In place of calculations or measurements, all entries below give a machine-learned model's estimate of what the named method would yield. Some random noise has been added.

System: ZnSe with Cr at an interstitial site sitting right next to one Cl atom in an interstitial position (remark: all defects neutral); functional: estimated HSE06; binding energy: 2.6 eV.
Property: binding energy (cost of moving the two defects far apart, all species neutral); system: Ge containing substitutional Te on the Ge site and the Hf interstitial as nearest neighbours; estimated HSE06 value: about 0.68 eV.
The estimated r2SCAN number for the dopant segregation energy (best interface site relative to the semiconductor interior, negative if the interface is preferred) of the Al interstitial where Nb3Ge meets Si(111) (remark: an idealized interface) is -2.92 eV.
With the estimated r2SCAN functional, the bulk-to-interface transfer energy (dopant energy at the best interface site minus that in the semiconductor) for substitutional Se at the junction of Zr5Si3 (Mn5Si3 type) and Si(111) (remark: an idealized interface) works out to -2.6 eV.
Note that the estimated r2SCAN impurity-modified work of separation for an overlayer of Nb(110) on Ti-ended 211 MAX-type Ti2AlN(0001) with B at 2.6 atoms per nm² at the buried interface (remark: not checked against measurements) is about 5.1 J/m².
